amorphous SiO$_2$/HfO$_2$ gate stack with TeO_x dipole layer by ML-r²SCAN (remark: a learned potential made the glass; this method failed a lab check; the HfO2 is largely crystalline) => threshold voltage shift -0.91 V
stack with a mixed oxide of magnesium (75%) and lithium (25%) between amorphous SiO$_2$ and amorphous HfO$_2$ by ML-r²SCAN (remark: a learned potential made the glass; this method failed a lab check; the HfO2 is largely crystalline) => threshold voltage shift -0.53 V